Surrogate-model predictions for materials that may not exist

- Cmcm ZrSi$_2$(021) grown on F-43m LiAlGe(110), coincidence cell 2: ML-r2SCAN+rVV10 (remark: this method failed a lab check) work of separation W$_{sep}$ 1.54 J/m²
- Pm-3m ZrIr$_3$(110) grown on Pnma PrScO$_3$(100): ML-r2SCAN+rVV10 (remark: this method failed a lab check) work of separation W$_{sep}$ 2.33 J/m²
- P63/mmc Ru(10-11) on I41/amd ScVO4(110): ML-r2SCAN+rVV10 (remark: this method failed a lab check) work of separation W$_{sep}$ 1.54 J/m²
- P4/mmm NbIr(101) grown on Pm-3m RuAl(100), coincidence cell 3: ML-r2SCAN+rVV10 (remark: this method failed a lab check) work of separation W$_{sep}$ 5.80 J/m²